Rough figures, taken from calculations and perturbed at random.

At the approximate DFT-r2SCAN level, the three-dimensional migration energy for interstitial Ru (Ruᵢ) diffusion in bixbyite In₂O₃ (q = +2) (remark: At the highest saddle the closed shell isn't the lowest electronic state; If the spin changes on the way, to 2 unpaired electrons, the barrier in r2SCAN could be as low as 2.16 eV) is 2.8 eV.
Using approximate DFT-HSE06, we find that the three-dimensional migration energy for interstitial Mo (Moᵢ) diffusion in garnet Al₅Y₃O₁₂ (q = +3, unpaired electrons: 3) is about 1.5 eV.
For Be migration by the interstitial mechanism in WSe2 (P63/mmc, bulk 2H, charge +2), the approximate DFT-r2SCAN E_mig within the (0 0 1) plane is about 1.3 eV.
Density functional theory with approximate DFT-r2SCAN puts the three-dimensional migration energy for diffusion of the Ti(Ir)-v(Ir) complex in Ir at about 2.87 eV.
